ML-HSEsol predicts that ordered GeTe0.5S0.5 (space group #6) has an optical permittivity ε_opt of 22.0.

ML-HSE06 predicts that potassium tetrafluoroborate (space group #127) has an optical permittivity ε_opt of 1.86.

ML-HSE06 with spin–orbit coupling predicts that the interface of InGaAs (25% In) with In0.8125Al0.1875As0.75P0.25 grown on InP(001) (remark: this method failed a lab check) has a conduction band offset (In0.8125Al0.1875As0.75P0.25 relative to In0.25Ga0.75As) of 0.15 eV.

ML-r2SCAN+rVV10 with HSE06 band edges gives YGe (001) on CoCr2O4 (111) (remark: this method failed a lab check) a Schottky barrier to the conduction band of 1.54 eV.

ML-r2SCAN, quasi-harmonic to first order gives Zr3CoZn (space group #6) a mean linear thermal expansion coefficient at 300 K from r2SCAN of 9.4 ×10⁻⁶ K⁻¹.

ML-r2SCAN+D3 gives amorphous Si48S52 (remark: a learned potential made the glass) an estimated gap without tail states of 2.28 eV.

ML-r2SCAN+rVV10 gives MgGe2Bi11Sb (space group #19) an elastic shear modulus of 14.5 GPa.

ML-r2SCAN+rVV10 gives MgSnAs2 (space group #122) an α_V/3 at 300 K of 4.6 ×10⁻⁶ K⁻¹.

ML-r2SCAN predicts that a (0001) slab of MnTi2S6 (space group #162) has a VBM depth below vacuum of 6.16 eV.

ML-r2SCAN+rVV10 predicts that amorphous aluminum silicon calcium oxide (Al0.46Si0.38Ca0.16O1.61) (remark: a learned potential made the glass) has an E of 89 GPa.

ML-r2SCAN predicts that TiSr3B4 (space group #25) has a bulk modulus K of 40.8 GPa.

ML-r2SCAN+rVV10 with HSE06 band edges predicts that the La_U defect in La2USe5 (space group #62) (growth conditions giving the lowest defect formation energy) (remark: further charges may be stable) has a formation energy for E_F in the middle of the band gap of 0.64 eV.

ML-HSE06 gives BeGaAlO4 (space group R-3) an optical permittivity ε_opt of 2.82.

ML-r2SCAN gives a dilute Au solute in La (space group Im-3m) a solution enthalpy referenced to the pure solute element of -1.08 eV.

ML-r2SCAN predicts that Mg and Ti on each other's sites in Mg3Ti2O7 (space group Cmc21) (charge: 0) has a formation energy of a pair of neighbouring anti-site defects of 0.59 eV.

ML-HSE06 gives Na2WO4 (space group Cmcm) an optical permittivity ε_opt of 2.58.